Machine-learning estimates, not calculations

| formula | symmetry | case | theory | remark | trap depth E$_{c}$ − E$_{t}$ (0/-) [eV] |
|---|---|---|---|---|---|
| 4H-silicon carbide | P6$_{3}$mc | nearest-neighbor In$_{\mathrm{C}}$–V$_{\mathrm{Si}}$ pair | ML-estimated HSE06 | shallow levels aren't counted | 1.61 |
| h-BN | P63/mmc | Cl on N's site next to Mg on B's site | ML-predicted HSE06 | shallow levels aren't counted | 0.7 |